{"compound": "HgCsF3", "space_group": "#221", "system": "(111) slab", "method": "ML-r2SCAN", "surface energy [J/m2]": 0.35}